Estimates, from a fitted model

Table. ML-estimated static dielectric constant.
Ba3YNb2Fe2O12: 35.8
Ga1.91Ti1.09O4: 17.4
SrGdO3: 20.7
Ba3Ti2O7: 32.2
Ba2CuPb2O7: 19.1
Sr2SmNbS6: 29.4
CaIF (P4/nmm): 8.3
AgNdZnO3: 15.3
Ba3O4: 20.1
PbTi0.15Sn0.85O3: 100
BaMn(NdO3)2: 22.4
CsNiPO4: 6.4
Eu3V6O6N8 (P-3): 18.8
Ca0.7Ba0.3MnO3: 37.4
CaTa2ZrO8: 27.9
ScI3: 7.4